| formula | symmetry | functional | remark | highest zone-center phonon frequency [cm⁻¹] |
|---|---|---|---|---|
| Li₃NbO₄ | P4₁22 | ML-r2SCAN | without LO-TO splitting | 807 |
| ZnPtCrO3 | P3m1 | ML-r2SCAN+U | without LO-TO splitting | 667 |
| MgZnSn2As4 | I-42m | ML-r2SCAN | without LO-TO splitting | 298 |
| C₉H₁₂INO₃ | P2₁ | ML-r2SCAN | without LO-TO splitting | 3225 |
| KAl₃Cr₂O₈(OH)₆ | R3̄m | ML-r2SCAN | without LO-TO splitting | 3653 |
| CrMn₂Pd | I4̄m2 | ML-r2SCAN | without LO-TO splitting | 241 |
| LaYV₂O₈ | I4̄m2 | ML-r2SCAN | without LO-TO splitting | 908 |
| YSF | Pnma | ML-r2SCAN+rVV10 | without LO-TO splitting | 437 |
| Ba₃Pa₂FeO₉ | P3̄m1 | ML-r2SCAN+U | without LO-TO splitting | 732 |
| La₃ONS₂ | C2/m | ML-r2SCAN | without LO-TO splitting | 535 |
| MnGeTeO₆ | P2₁ | ML-r2SCAN+U | without LO-TO splitting | 764 |
| Ra₄Ta₂O₉ | P6̄2m | ML-r2SCANh | without LO-TO splitting | 817 |
| TaVSiO₇ | P2₁3 | ML-r2SCAN | without LO-TO splitting | 1142 |
| AgInO₂ | R3̄m | ML-r2SCAN | without LO-TO splitting | 621 |
| GeSiB₂Sb₄O₁₃ | P2₁ | ML-HSE06 | without LO-TO splitting | 1418 |
| OsSi₇O₁₆ | P1 | ML-r2SCAN | without LO-TO splitting | 1214 |